Machine-learning estimates, not calculations

{"compound": "4H-SiC", "system": "Na–Al complex (NaSi–AlSi)", "method": "estimated HSE06 hybrid DFT", "remark": "shallow levels aren't counted", "(2−/3−) charge transition level below the CBM [eV]": 1.26}
{"compound": "zinc-blende BN", "system": "K–C complex (Kᵢ–C_{B})", "method": "ML-estimated HSE06 hybrid DFT", "remark": "shallow levels aren't counted", "(0/2−) charge transition level below the CBM [eV]": 0.01}
{"compound": "monoclinic HfO₂", "system": "N–Re complex (Nᵢ–Re_{Hf})", "method": "estimated HSE06 hybrid DFT", "remark": "shallow levels aren't counted", "(2+/+) charge transition level below the CBM [eV]": 3.26}
{"compound": "alpha-Al2O3", "space_group": "R-3c", "system": "Mn on Al's site next to Na on Al's site", "method": "estimated HSE06 hybrid DFT", "remark": "shallow levels aren't counted", "(+/0) charge transition level below the CBM [eV]": 7.13}